Crystal; Functional; Remark; Schottky barrier to the conduction band [eV]
YPt3/6H-SiC(000-1) interface; ML-r2SCAN with HSE06 band edges; this method failed a lab check; 1.0
VRh/AlGaAs2(110) interface; ML-r2SCAN with HSE06 band edges; this method failed a lab check; 0.8
Er5Si3/Si(001) interface, with Bi segregated at the interface; ML-r2SCAN with HSE06 band edges; "this method failed a lab check; 4f levels left out"; 0.2
Hf2Ga on AlP(110); ML-r2SCAN with HSE06 band edges; this method failed a lab check; 0.5